Formula & Theory & Remark & Formation energy [eV/atom] \\
\hline
melt-quenched amorphous (HfO2)0.63(Ta2O5)0.308(La2O3)0.062 & ML-r2SCAN+rVV10 & a learned potential made the glass & -3.43 \\
amorphous Sn60Ti40 oxide & ML-r2SCAN+rVV10 & a learned potential made the glass & -2.38 \\
a-Co77Ti15C8 (at.%) & ML-DFT (r2SCAN) & a learned potential made the glass & 0.04 \\
amorphous Zn42In34Se24 oxide & ML-r2SCAN+rVV10 & a learned potential made the glass & -1.62 \\
melt-quenched amorphous (Ta2O5)0.613(ZrO2)0.387 & ML-r2SCAN+rVV10 & a learned potential made the glass & -3.16 \\
melt-quenched amorphous Ga31Te35Se34 (at.%) & ML-r2SCAN+rVV10 & a learned potential made the glass & -0.34 \\
melt-quenched amorphous (SiO2)0.663(P2O5)0.183(BaO)0.154 & ML-r2SCAN+rVV10 & a learned potential made the glass & -2.82 \\
melt-quenched amorphous B42H33Si18N7 (mass density 1.835 g cm⁻³) & ML-r2SCAN+rVV10 & a learned potential made the glass & -0.04 \\